Surrogate-model predictions

Substitutional I on the C sublattice diffusing with a C vacancy with charge -1 in SiC (P63mc) (4H) was studied in estimated HSE06, where its long-range migration barrier equals 4.89 eV. Within surrogate HSE06, a complex of Ge at a Si site and an extra, interstitial Ni atom in Si-I is found to have an energy released by the reaction Ge_Si(0) + Ni_i(0) → Ge_Si–Ni_i(0) of -0.07 eV. A complex of B substituting for Zr and interstitial Mn in HfZrO4 (Pc) (an ordered alloy) was studied in ML-estimated HSE06, where its fixed-charge binding energy (q = 0) equals 1.91 eV. Within ML-estimated HSE06, a complex of Si at a site normally held by La and the W_La substitutional defect at nearest-neighbour separation in hexagonal La2O3 (P-3m1) is found to have a pair binding energy at total charge +3 of 0.48 eV. A single O vacancy adjacent to the Y_Zn substitutional defect in crystalline InGaZnO4, with Ga and Zn ordered in rows was studied in ML-estimated HSE06 (remark: shallow levels aren't counted), where its distance of the +3/+1 level below the conduction band equals 0.8 eV. Substitutional gold on the carbon sublattice paired with a C_i interstitial in diamond (C) was studied in surrogate HSE06, where its binding energy with the Fermi level at the valence band's top equals 4.71 eV. Y on Al's site next to interstitial vanadium (V, which isn't a vacancy) in wurtzite AlN (P63mc) was studied in estimated HSE06 hybrid DFT, where its binding energy (positive if they attract) (Y_Al(0) + vanadium_i(+1) → Y_Al–vanadium_i(+1)) equals 0.43 eV. S on Ru moving with a neighbouring V_Ru in Ru (hcp) was studied in surrogate r2SCAN, where its migration enthalpy equals 1.8 eV. A S_O substitution beside F replacing an O atom in alpha-quartz SiO2 (P3221) was studied in ML-predicted HSE06, where its binding energy (attraction positive) for F_O(+1) + S_O(+1) → F_O–S_O(+2) equals -0.47 eV. Within ML-estimated r2SCAN, migration of interstitial iron in ZnTe (F-43m) (zinc-blende, charge +1) is found to have an activation energy for migration of 0.4 eV. Within estimated HSE06, a complex of substitutional scandium on the boron sublattice and a chromium interstitial in cubic BN (remark: shallow levels aren't counted) is found to have a +1/0 level, VBM-referenced of 4.07 eV. Within ML-estimated hybrid DFT (HSE06), the complex formed by F in an interstitial position and vanadium in an interstitial position in Ge-I is found to have an association energy for Fᵢ (q = -1) + vanadiumᵢ (q = +2) → (Fᵢ–vanadiumᵢ) (q = +1) (isolated defects minus complex) of 0.95 eV.